Estimated by a model fitted to DFT

estimated r2SCAN+rVV10 run on film of PbTe(111) on BaTe₃(101) finished: separation work = 0.4 J/m²
estimated r2SCAN+rVV10 run on film of Zr₃Te(100) on PaAs₂(001) finished: separation work = 2.1 J/m²
estimated r2SCAN+rVV10 run on Fm-3m InTe(111) on R-3m Bi(0001) finished: separation work = 0.7 J/m²
estimated r2SCAN+rVV10 run on film of TaRu(110) on Ti₄O₅(001) finished: separation work = 3 J/m²
estimated r2SCAN+rVV10 run on film of Pr₂O₂S(0001) on SrSb₂O₆(101̄1) finished: separation work = 1.5 J/m²
estimated r2SCAN+rVV10 run on film of ZnIn₂Te₄(100) on InGaSb₂(001) [zincblende (100)] finished: separation work = 0.8 J/m²
estimated r2SCAN+rVV10 run on film of WC(112̄0) on FeNi₃(111) finished: separation work = 4.3 J/m²
estimated r2SCAN+rVV10 run on Ir(111)/BeAl₂O₄(101) (olivine type) stack (remark: this method failed a lab check: a work of adhesion's change between two substrates) finished: ideal work of separation (W_sep) = 1.3 J/m²
estimated r2SCAN+rVV10 run on film of Mg(0001) on SrMg₂Bi₂(0001) (remark: this method failed a lab check: work of separation) finished: separation work = 0.7 J/m²
estimated r2SCAN+rVV10 run on film of K(100) on Pt₂Si₃(101̄0) finished: separation work = 1.2 J/m²
estimated r2SCAN+rVV10 run on film of VTc(100) on TlBiTe₂(0001) (remark: this method failed a lab check: work of separation) finished: separation work = 2.2 J/m²
estimated r2SCAN+rVV10 run on film of Ru(101̄0) on ScRh₃(110) finished: separation work = 4.6 J/m²